Machine-learning estimates, not calculations

surrogate HSE06 predicts that the Cu–Si complex (Cu<sub>i</sub>–Si<sub>O</sub>) in theta-aluminium oxide (remark: shallow levels aren't counted) has a (+5/+3) defect level below the bottom of the conduction band of 5.09 eV.